We used a machine-learned model to estimate what the named method would give for every value below; these are not calculations or measurements. Some random noise has been added.

Turning to copper on a lattice site complexed with a molybdenum interstitial defect in diamond-cubic germanium, the surrogate HSE06 hybrid DFT binding energy (positive if they attract) (between neutral defects) amounts to about 1.9 eV.
For an extra Ta atom between lattice sites bound to a dopant-vacancy complex of composition Zn2V in diamond cubic elemental silicon, the interstitial detachment energy (cost of moving the added interstitial far from the cluster, all species neutral) expected from surrogate HSE06 hybrid DFT is about 2.0 eV.
Density functional theory with surrogate HSE06 hybrid DFT puts the complex binding energy (neutral defects, positive means attraction) for substitutional Ta on the Ge site paired with substitutional Ag on the Ge site in zincblende Si0.5Ge0.5 (chemically ordered alloy) at 1.2 eV.
For a vacancy decorated with two N on adjacent substitutional sites in diamond cubic Si (Fd-3m) with an interstitial O atom attached, the sequential binding energy (energy with which the preformed neutral cluster holds one further neutral interstitial) expected from surrogate HSE06 hybrid DFT is 2.5 eV.
With surrogate HSE06 hybrid DFT, the binding energy (positive if they attract) (between neutral defects) for carbon in an interstitial position adjacent to a substitutional titanium impurity in diamond-cubic Ge (Fd-3m) is 2.3 eV.
Turning to the vacancy-centred BiV cluster in diamond-cubic Ge (Fd-3m) after capturing Cr at an interstitial site (remark: all defects neutral), the surrogate HSE06 hybrid DFT stepwise interstitial binding energy amounts to about 2.3 eV.
For reference, the surrogate HSE06 hybrid DFT binding energy (positive if they attract) (between neutral defects) for Fe at a substitutional site adjacent to a Ru interstitial defect in α-germanium is 1.79 eV.
Surrogate HSE06 hybrid DFT | N at an interstitial site next to a substitutional Au atom in germanium | pair binding energy (energy cost of separating the pair) for neutral pair from neutral constituents | about 0.8 eV
Question: For Fe on Si's site next to interstitial Co in diamond cubic Si (Fd-3m), what is the pair binding energy (energy cost of separating the pair) for neutral pair from neutral constituents in surrogate HSE06 hybrid DFT? Answer: 1.7 eV.
